Ga₂Cu₅Ir₃S₈ (#10) was studied in ML-r²SCAN, where its C44 equals 37.5 GPa. Within ML-r²SCAN, ZrMnCuSi₂ (#119) is found to have a C44 of 96.4 GPa. SrCoIn₄ (#51) was studied in ML-r²SCAN, where its C44 equals 42.8 GPa. Within ML-r²SCAN, Ti6Ni17Ge4Si3 (I4mm) is found to have a C44 of 98.3 GPa.